These calculated values have been blurred a little, so none is exact

approximate HSE06 run on rhombohedral LaAlO3 (space group R-3c, No. 167), vacancy-Ca pair (VLa–CaLa) (remark: the host may rearrange around Ca_La–v_La(+1); a lower state of Ca_La–v_La(+1) may be missing) finished: Eb (Ca_{La}^0 + V_{La}^1+ ⇌ (Ca_{La}–V_{La})^1+, energy released on pairing) = 1.26 eV
approximate HSE06 run on wurtzite AlN (space group P6_3mc, No. 186), H-vacancy pair (H_{i}–V_{Al}) (remark: v_Al can rearrange into a lower defect) finished: Eb (Fermi level in the middle of the gap, energy released on pairing) = 4.36 eV
approximate HSE06 run on diamond-cubic Ge (space group Fd-3m), Sb on Ge's site next to interstitial O finished: Eb (neutral pair from neutral constituents, energy released on pairing) = -0.05 eV
approximate HSE06 run on ordered Hf0.5Zr0.5O2 (space group Pc, No. 7), Y-Sc pair (YZr–ScHf), atomically ordered alloy (remark: the host may rearrange around Sc_Hf–Y_Zr(+2); the host may rearrange around Sc_Hf(+1); the host may rearrange around Y_Zr(+1)) finished: Eb (Sc_{Hf}^1+ + Y_{Zr}^1+ ⇌ (Sc_{Hf}–Y_{Zr})^2+, energy released on pairing) = 0.46 eV
approximate HSE06 run on beta-Ga2O3 (space group C2/m), Cl on O's site next to Ge on Ga's site finished: Eb (Fermi level at the conduction band minimum, energy released on pairing) = 0.23 eV
approximate HSE06 run on zincite (ZnO), N-Li pair (NO–LiZn) (remark: the host may rearrange around Li_Zn–N_O(+4); a level of Li_Zn(0) may be missing; Li_Zn probably holds its hole too weakly here; the host may rearrange around N_O(+3)) finished: Eb (Fermi level at the valence band maximum, energy released on pairing) = 3.06 eV
approximate HSE06 run on monoclinic HfO2, Nb-Al pair (NbHf–AlHf) (remark: the host may rearrange around Al_Hf(+1)) finished: Eb (Fermi level at the host's own trapped hole's level, energy released on pairing) = -0.54 eV
approximate HSE06 run on alpha-GaN, F-As pair (FN–AsN) finished: Eb (As_{N}^0 + F_{N}^0 ⇌ (As_{N}–F_{N})^0, energy released on pairing) = 0.99 eV
approximate HSE06 run on alpha-Al2O3 (space group R-3c), Cl on O's site next to Cl on O's site (remark: the host may rearrange around Cl_O(-1)) finished: Eb (Fermi level at the conduction band minimum, energy released on pairing) = 0.99 eV
approximate HSE06 run on zinc-blende CdTe (space group F-43m, No. 216), P-Cl pair (PTe–ClTe) finished: Eb (Fermi level in the middle of the gap, energy released on pairing) = 0.29 eV
approximate HSE06 run on rutile GeO2 (space group P42/mnm), vacancy of O next to interstitial H (remark: the atom fills the vacancy) finished: Eb (Fermi level in the middle of the gap, energy released on pairing) = -0.1 eV
approximate HSE06 run on HfSiO4 (space group I41/amd), La on Hf's site next to interstitial H finished: Eb (La_{Hf}^1- + H_{i}^1- ⇌ (La_{Hf}–H_{i})^2-, energy released on pairing) = -0.05 eV
approximate HSE06 run on cubic GaAs, S-Ga pair (SAs–GaAs) finished: Eb (Ga_{As}^2- + S_{As}^1+ ⇌ (Ga_{As}–S_{As})^1-, energy released on pairing) = 0.82 eV
approximate HSE06 run on quartz (SiO2) (space group P3_221, No. 154), Cu-C pair (Cu_{i}–C_{Si}) (remark: C_Si–Cu_i can rearrange into a lower defect) finished: Eb (C_{Si}^0 + Cu_{i}^0 ⇌ (C_{Si}–Cu_{i})^0, energy released on pairing) = 1.66 eV
approximate HSE06 run on CaF2 (calcium fluoride) (space group Fm-3m, No. 225), O-Na pair (OF–NaCa) (remark: the host may rearrange around Na_Ca–O_F(+1); the host may rearrange around O_F(+1)) finished: Eb (Na_{Ca}^0 + O_{F}^1+ ⇌ (Na_{Ca}–O_{F})^1+, energy released on pairing) = 1.66 eV